These calculated values have been blurred a little, so none is exact.

For Sr2Si(100) on a ThSiO4(110) substrate, the valence offset (film less substrate) expected from approximate r²SCAN+rVV10 with HSE06 band edges is about 5.2 eV.
With the approximate r²SCAN+rVV10 with HSE06 band edges functional, the valence offset (film less substrate) for BaAu2P4(001) on a LaNbO4(010) substrate works out to about 4.26 eV.
The predicted valence offset (film less substrate) for MgWO4(010) on a BaNiO3(11-20) substrate, using approximate r²SCAN+rVV10 with HSE06 band edges, is -0.2 eV.
For InGaP2(100) [zincblende (110)] on a RbTmS2(10-14) substrate (remark: 4f levels left out), the approximate r²SCAN+rVV10 with HSE06 band edges valence offset (film less substrate) is about 1.25 eV.
